Within ML-HSE, the strontium cerium rhodium oxide SrCeRhO6 (space group P-31c, #163) is found to have an electronic polarisability of 20 Å³ per formula unit.
Within ML-r2SCAN+U, the iron nickel rhodium oxide Fe2Ni6RhO10 (space group Pc, #7) is found to have a minimum lattice thermal conductivity of 1.7 W/(m K).